ML estimates (not simulated directly)

formula & symmetry & method & effective hole mass for density of states calculations [m_e] \\
\hline
Mn2Ra3O8 & R-3m & ML-r2SCAN+U & 8.9 \\
Al9B9H13SeBr & Cm & ML-r2SCAN+rVV10 & 4.0 \\
PbK2Te3O12 & Pna21 & ML-r2SCAN meta-GGA & 7.1 \\
cesium aluminate & Pbca & ML-r2SCAN meta-GGA & 10.6 \\
PbRb3Cl5 & Pnma & ML-r2SCAN+rVV10 & 8.6 \\
BeC2O2N2H6Br2 & P-1 & ML-r2SCAN+rVV10 & 7.0 \\
KNaTl2I4 & P2/m & ML-r2SCAN+rVV10 & 1.23 \\
TiCrBa2O6 & C2/m & ML-r2SCAN+U & 4.9 \\
K2CuC2O6 & C2/m & ML-r2SCAN meta-GGA & 7.8 \\
GaYO3 & P63cm & ML-r2SCAN meta-GGA & 8.4 \\
Ta14O16(TeO2)(TeO4)4 & C2 & ML-r2SCAN meta-GGA & 4.4 \\
C8H9SeF8N4Sb & P4/nmm & ML-r2SCAN+rVV10 & 6.3 \\